Learned estimates of DFT results:

Formula & Theory & Remark & Work of separation (WoS) [J/m^2] \\
\hline
SrF2 (110) [Fm-3m] on GeTe (11-20) [R3m], fit 2 & ML-r2SCAN+rVV10 & this method failed a lab check & 0.27 \\
Al (100) [Fm-3m] on LaAsTe (101) [Pnma] & ML-r2SCAN+rVV10 & this method failed a lab check & 0.82 \\